At the ML-r2SCAN with HSE06 band edges level, Ti2Ga on InGaP2(110) (remark: this method failed a lab check) shows a φBn of 0.72 eV.

According to ML-r2SCAN with HSE06 band edges, the Ge (111)/LaSi interface (remark: this method failed a lab check) has a φBn of 0.47 eV.